We used a machine-learned model to estimate what the named method would give for every value below; these are not calculations or measurements. Some random noise has been added.

Question: For Se on a host lattice site at the interface of YGa2 on Si(111) (remark: an idealized interface), what is the best-site segregation energy (interface minus semiconductor interior) in ML-predicted r2SCAN? Answer: -2.1 eV.
At the ML-predicted HSE06 level, the binding energy (neutral pair relative to its separate neutral parts, positive if bound) for zinc-blende BAs containing an extra N atom between lattice sites and Ag on the B sublattice as nearest neighbours is 0.9 eV.
In ML-predicted HSE06, the full dissociation energy (cost of separating the cluster into a vacancy and individual dopants, all neutral) associated with the vacancy-centred MgAs2V cluster in germanium is about 5.0 eV.
Applied to one O atom in place of a host Si atom immediately neighbouring an interstitial O atom in SiGe (remark: all defects neutral), ML-predicted HSE06 gives the defect-defect binding energy as about 1.80 eV.
In ML-predicted r2SCAN, the segregation energy (best interface site versus semiconductor bulk, negative values favour pile-up) associated with the Au_i defect in the interfacial region of TaNi2Ga (relaxed from COD 1522471)/Si(110) (remark: an idealized interface) is -3.4 eV.
In the case of Ru(0001) on B-ended aluminium diboride-type ScB2(11-21) with C at a dose of 3.2e14 cm^-2 trapped beneath the film (remark: not checked against measurements), the work of separation after relaxation from ML-predicted r2SCAN is about 3.8 J/m².
For a system consisting of an interface between Gd and Si(001) containing a single Sb atom replacing Si (remark: an idealized interface), the ML-predicted r2SCAN segregation energy is -1.04 eV.
Checked the ML-predicted HSE06 total binding energy for a vacancy decorated with one In and two S on adjacent substitutional sites in silicon (remark: all defects neutral) and got 7.4 eV.
Going by ML-predicted HSE06, the interstitial-to-cluster binding energy for the Cl_i defect trapped by a vacancy with four Al on neighbouring lattice sites in silicon (remark: all defects neutral) should be about 5.1 eV.
Our ML-predicted HSE06 estimate of the neutral-pair binding energy (positive when the pair is more stable than its separate neutral parts) for monoclinic ZrO2 with substitutional Cl on the O site sitting right next to one Co atom in an interstitial position is about -1.1 eV.
